Learned estimates of DFT results for materials that may not exist (not calculations)

ML-r2SCAN+rVV10 with HSE06 band edges predicts that a film of NbAu2 (10-11) on CuGaS2 (103) (remark: this method failed a lab check) has an electron barrier of 1.30 eV.
ML-r2SCAN+rVV10 with HSE06 band edges predicts that a film of CoSi2 (111) on AgScSe2 (0001) (remark: this method failed a lab check) has an electron barrier of 1.21 eV.
ML-r2SCAN+rVV10 with HSE06 band edges predicts that a film of TaSe3 (001) on Bi2Se3 (0001) (remark: this method failed a lab check) has an electron barrier of -0.28 eV.
ML-r2SCAN+rVV10 with HSE06 band edges predicts that a film of Ta (110) on hexagonal GaN (10-10), lattice match 3 (remark: this method failed a lab check) has an electron barrier of 0.89 eV.
ML-r2SCAN+rVV10 with HSE06 band edges predicts that a film of NbC (100) on ZnF2 (101) (remark: this method failed a lab check) has an electron barrier of 0.97 eV.
ML-r2SCAN+rVV10 with HSE06 band edges gives a film of Fe2B (101) on YFeO3 (110) (remark: this method failed a lab check) an electron barrier of 1.12 eV.
ML-r2SCAN+rVV10 with HSE06 band edges predicts that Pm-3m YMg(110) on Fm-3m SrS(100) (remark: this method failed a lab check) has an electron barrier of 0.22 eV.
ML-r2SCAN+rVV10 with HSE06 band edges predicts that Fm-3m La(100) on Pnma Ca2GeO4(101) (remark: this method failed a lab check) has an electron barrier of 0.33 eV.
ML-r2SCAN+rVV10 with HSE06 band edges gives a film of RuB2 (100) on LiO (0001) (remark: this method failed a lab check) an electron barrier of 3.62 eV.
ML-r2SCAN+rVV10 with HSE06 band edges gives a film of Ti (10-11) on ZnGeAs2 (110) (remark: this method failed a lab check) an electron barrier of 0.48 eV.
ML-r2SCAN+rVV10 with HSE06 band edges predicts that I4/mmm ZrH2(101) on P-1 In4Sn3O12(100) (remark: this method failed a lab check) has an electron barrier of -0.69 eV.
ML-r2SCAN+rVV10 with HSE06 band edges predicts that a film of ZrSiS (001) on Li2S (111) (remark: this method failed a lab check) has an electron barrier of 3.67 eV.